Crystal  Functional  Unrelaxed work of separation W$_{sep}$ [J/m^2]
monolayer h-BN on NiTe2  ML-r²SCAN+rVV10  0.25
monolayer Bi2Te3 on Ru(0001)  ML-r²SCAN+rVV10  1.90
single-layer PtTe$_{2}$/NbC(100) interface  ML-r²SCAN+rVV10  0.88
monolayer Bi2Se3 on ZrSiSe  ML-r²SCAN+rVV10  0.29
single-layer ZrS$_{3}$/Cu(110) interface  ML-r²SCAN+rVV10  1.98
monolayer WSSe (Se side down) on Y(10-10)  ML-r²SCAN+rVV10  1.39
single-layer WSe$_{2}$/W(110) interface  ML-r²SCAN+rVV10  1.26
monolayer InSe on VS2  ML-r²SCAN+rVV10  0.25
monolayer SnS2 on Au(100)  ML-r²SCAN+rVV10  0.76
monolayer MoS2 on Pd(100)  ML-r²SCAN+rVV10  1.66
single-layer WSSe (Se side down)/NiSi$_{2}$(111) interface  ML-r²SCAN+rVV10  0.36
monolayer PtTe2 on As(0001)  ML-r²SCAN+rVV10  0.30
single-layer PtSe$_{2}$/Ru(10$\bar{1}$0) interface  ML-r²SCAN+rVV10  2.58
single-layer HfS$_{2}$/Zn(10$\bar{1}$0) interface  ML-r²SCAN+rVV10  0.43
monolayer BiOBr on Sn(101)  ML-r²SCAN+rVV10  0.26
single-layer MoSi$_{2}$N$_{4}$/Ag(111) interface  ML-r²SCAN+rVV10  0.45
single-layer SnSe$_{2}$/Ti$_{3}$C$_{2}$Cl$_{2}$ interface  ML-r²SCAN+rVV10  0.23
single-layer HfSe$_{2}$/In(001) interface  ML-r²SCAN+rVV10  0.43
monolayer PdSe2 on RuAl(110)  ML-r²SCAN+rVV10  3.59
single-layer BiOBr/AuAl$_{2}$(111) interface  ML-r²SCAN+rVV10  0.33
single-layer PtSe$_{2}$/Td-WTe$_{2}$ interface  ML-r²SCAN+rVV10  0.27
single-layer WSi$_{2}$N$_{4}$/CoSi$_{2}$(111) interface  ML-r²SCAN+rVV10  0.34
single-layer WSSe (S side down)/In(001) interface  ML-r²SCAN+rVV10  0.39
single-layer ZrSe$_{2}$/ZrSiTe interface  ML-r²SCAN+rVV10  0.27
single-layer SnSe/ZrSiS interface  ML-r²SCAN+rVV10  0.39
single-layer MoTe$_{2}$/ZrSiSe interface  ML-r²SCAN+rVV10  0.31
monolayer phosphorene on Ga(010)  ML-r²SCAN+rVV10  1.14
monolayer MoSe2 on NiTe2  ML-r²SCAN+rVV10  0.30
single-layer h-BN/VN(100) interface  ML-r²SCAN+rVV10  0.41
single-layer ZrSe$_{3}$/Co(0001) interface  ML-r²SCAN+rVV10  1.86
single-layer PtS$_{2}$/Cu(111) interface  ML-r²SCAN+rVV10  1.34
single-layer antimonene/Ir(110) interface  ML-r²SCAN+rVV10  3.72